- Th(NH$_{2}$)$_{2}$F$_{2}$ [C2/m], at 300 K: ML-r2SCAN+rVV10 median phonon group velocity (heat-carrying modes) 2.40 km s⁻¹
- HgZn$_{2}$O$_{3}$ [Fdd2], at 300 K: ML-r2SCAN meta-GGA median phonon group velocity (heat-carrying modes) 1.54 km s⁻¹
- Ti(SeO$_{3}$)$_{2}$ [P2$_{1}$/c], at 300 K: ML-r2SCAN+U median phonon group velocity (heat-carrying modes) 1.97 km s⁻¹
- Y$_{8}$VNi$_{7}$Bi$_{8}$ [F$\bar{4}$3m], at 300 K: ML-r2SCAN meta-GGA median phonon group velocity (heat-carrying modes) 2.12 km s⁻¹
- LaTeBr [P2/c], at 300 K: ML-r2SCAN+rVV10 median phonon group velocity (heat-carrying modes) 1.63 km s⁻¹
- MgIrF$_{6}$ [P$\bar{3}$1c], at 300 K: ML-r2SCAN+U median phonon group velocity (heat-carrying modes) 2.45 km s⁻¹
- InGa$_{3}$P$_{4}$ [Cm], at 300 K: ML-r2SCAN meta-GGA median phonon group velocity (heat-carrying modes) 2.76 km s⁻¹
- SrCa$_{4}$Ga$_{2}$Si$_{4}$O$_{16}$ [P2$_{1}$/m], at 300 K: ML-r2SCAN meta-GGA median phonon group velocity (heat-carrying modes) 3.47 km s⁻¹
- Ba$_{6}$Ni$_{7}$F$_{26}$ [Immm], at 300 K: ML-r2SCAN meta-GGA median phonon group velocity (heat-carrying modes) 2.15 km s⁻¹
- BaMgNb$_{2}$SeO$_{8}$ [I$\bar{4}$3m], at 300 K: ML-r2SCAN meta-GGA median phonon group velocity (heat-carrying modes) 2.45 km s⁻¹
- Mg$_{6}$Te$_{3}$Se$_{2}$S [P3m1], at 300 K: ML-r2SCAN+rVV10 median phonon group velocity (heat-carrying modes) 1.89 km s⁻¹
- HgGa4As4S [R3m], at 300 K: ML-r2SCAN meta-GGA median phonon group velocity (heat-carrying modes) 2.01 km s⁻¹